Calculated results with some random noise added

crystal	space group	case	functional	remark	result
alpha-SnO	P4/nmm	In on Sn's site next to K on Sn's site	approximate HSE06	-	charge-state transition level (2-/0) referenced to the VBM 0.63 eV
m-hafnium oxide	-	W_Hf-Va_O complex	approximate HSE06	-	charge-state transition level (0/+) referenced to the VBM 4.07 eV
alpha-alumina	R-3c	Ge_Al-Ti_Al complex	approximate HSE06	-	charge-state transition level (2-/-) referenced to the VBM 6.03 eV
gallium nitride	-	As_N-B_Ga complex	approximate HSE06	-	charge-state transition level (0/+) referenced to the VBM 0.42 eV
CuAu-I ordered In0.5Ga0.5As	-	Si_Ga-Va_Ga complex, ordered alloy	approximate HSE06	Si_Ga–v_Ga(-2) can rearrange into a lower defect; Si_Ga–v_Ga can rearrange into a lower defect	charge-state transition level (2-/-) referenced to the VBM 0.11 eV
zinc-blende GaSb	F-43m	Te on Sb's site next to a vacancy of Ga	approximate HSE06	-	charge-state transition level (2-/-) referenced to the VBM 0.63 eV
monoclinic ZrO2	P21/c	Ga on Zr's site next to Ga on Zr's site	approximate HSE06	-	charge-state transition level (2-/0) referenced to the VBM 1.16 eV
gallium arsenide	-	S_As-H_i complex	approximate HSE06	-	charge-state transition level (0/2+) referenced to the VBM 0.35 eV